CoF<sub>5</sub>Ti [R-3, #148]
functional: ML-HSE06 hybrid DFT
n: 1.53

AuBrH<sub>2</sub>O<sub>2</sub>P [P-1, #2]
functional: ML-HSE06 hybrid DFT
n: 1.9

CaFe<sub>2</sub>La<sub>2</sub>MnO<sub>12</sub>Sn<sub>3</sub> [P-1, #2]
functional: ML-r2SCAN+U+rVV10 and HSE06
n: 2.2

Ca<sub>2</sub>IN [R-3m, #166]
functional: ML-HSE06 hybrid DFT
n: 2.2

BiKO<sub>6</sub>SrTe [P-1, #2]
functional: ML-r2SCAN meta-GGA
n: 2.1

As<sub>4</sub>PtSe<sub>8</sub>Tl<sub>2</sub> [P-1, #2]
functional: ML-HSE06 hybrid DFT
n: 3.0

MnAlF6 [P-1]
functional: ML-HSE06 hybrid DFT
n: 1.50

AlAsCr<sub>2</sub>H<sub>3</sub>N<sub>3</sub> [Cmc2<sub>1</sub>, #36]
functional: ML-HSEsol, of the electrons alone, at long wavelengths
n: 2.7

S<sub>3</sub>ScY [P-1, #2]
functional: ML-r2SCAN meta-GGA
n: 2.6

FeO<sub>14</sub>P<sub>4</sub>Sb [Pna2<sub>1</sub>, #33]
functional: ML-HSE06 hybrid DFT
n: 1.64

CrFO [P4<sub>1</sub>2<sub>1</sub>2, #92]
functional: ML-HSE06, of the electrons alone, at long wavelengths
n: 1.9

BeGe<sub>3</sub>Mo<sub>2</sub>O<sub>10</sub> [Cm, #8]
functional: ML-HSE06 hybrid DFT
n: 2.0

NbO<sub>4</sub>Sc [Pbcn, #60]
functional: ML-HSE06 hybrid DFT
n: 2.2

O<sub>5</sub>Ta<sub>2</sub> [C2, #5]
functional: ML-r2SCANh, of the electrons alone, at long wavelengths
n: 2.2

Sr4Ge3O10 [Cmce]
functional: ML-r2SCAN meta-GGA
n: 1.9

O<sub>7</sub>TaY<sub>3</sub> [Cmmm, #65]
functional: ML-HSE06 hybrid DFT
n: 2.0

MoBi2O6 [C2/c]
functional: ML-HSE06 hybrid DFT
n: 2.4

BiCrFO<sub>4</sub> [C2/m, #12]
functional: ML-HSE06 hybrid DFT
n: 2.0

InGaS2 [Pmn21]
functional: ML-HSE06 hybrid DFT
n: 2.6

AgBaLaSe<sub>5</sub>Si [P2<sub>1</sub>, #4]
functional: ML-r2SCAN and r2SCAN+rVV10
n: 2.6

AlHMgO<sub>5</sub>Si [P2<sub>1</sub>/c, #14]
functional: ML-r2SCAN meta-GGA
n: 1.66

O<sub>6</sub>P<sub>2</sub>Sr [P2<sub>1</sub>/c, #14]
functional: ML-r2SCAN meta-GGA
n: 1.57

NdRbS<sub>2</sub> [R-3m, #166]
functional: ML-r2SCAN and r2SCAN+rVV10
n: 2.1

AlCs<sub>2</sub>Li<sub>3</sub>O<sub>4</sub> [Ibam, #72]
functional: ML-HSE06 hybrid DFT
n: 1.7

GeN<sub>2</sub>O<sub>2</sub>SiTi [C2/m, #12]
functional: ML-HSE06 hybrid DFT
n: 2.4

Cu<sub>2</sub>GaInTe<sub>4</sub> [I-4, #82]
functional: ML-r2SCAN and r2SCAN+rVV10
n: 3.4

F<sub>7</sub>K<sub>3</sub>Si [P4/mbm, #127]
functional: ML-r2SCAN meta-GGA
n: 1.39

Ir₂Rb₃KC₄ [P1̄]
functional: ML-r2SCAN meta-GGA
n: 2.5

C<sub>5</sub>H<sub>12</sub>MnN<sub>2</sub>O<sub>9</sub> [P-1, #2]
functional: ML-r2SCAN+U and HSE06
n: 1.57

O<sub>24</sub>Sb<sub>6</sub>Ta<sub>3</sub>Y [R3, #146]
functional: ML-HSE06 hybrid DFT
n: 1.9

ClCs<sub>3</sub>O<sub>3</sub>Te [P3m1, #156]
functional: ML-r2SCAN0, of the electrons alone, at long wavelengths
n: 1.60

RbFe3(CrO4)2(OH)6 [R-3m]
functional: ML-r2SCAN+U and HSE06
n: 1.9